Output of a DFT surrogate for known or invented materials.

compound	space group	case	functional	result
CaNiGa$_{3}$ intermetallic	Pm$\bar{3}$m	-	ML-r²SCAN	ω$_{p}$ 3.62 eV
Mg3CuMnO6	C2/c	(11-1) surface	ML-r²SCAN+U+rVV10	specific surface energy 1.51 J m⁻²